crystal & theory & remark & work of separation [J/m²] \\
\hline
face-centered cubic gold(100)/rhombohedral NaScO$_{2}$(10-14) & ML-r²SCAN+rVV10 & this method failed a lab check & 0.84 \\
cubic zirconium carbide (100)/cubic calcium sulfide (100) & ML-r²SCAN+rVV10 & this method failed a lab check & 0.65 \\
P42/mnm TaO2(110) on I4/mcm RbN3(001) & ML-r²SCAN+rVV10 & this method failed a lab check & 0.98 \\
α-CaF$_{2}$(111)/tetragonal copper gallium diselenide (101) & ML-r²SCAN+rVV10 & this method failed a lab check & 0.30 \\
R32 Ni3S2(10-11) on Pm-3m NdCd(110) & ML-r²SCAN+rVV10 & this method failed a lab check & 2.32 \\
Im-3m Na(110) on P42/m La2Pd2O5(110) & ML-r²SCAN+rVV10 & this method failed a lab check & 1.39 \\
Pm-3m PrCd(110) on Fm-3m CaO(100) & ML-r²SCAN+rVV10 & this method failed a lab check & 0.79 \\
tetragonal barium trisulfide (001)/tetragonal Rb$_{2}$CaH$_{4}$(001), fit 2 & ML-r²SCAN+rVV10 & this method failed a lab check & 0.19 \\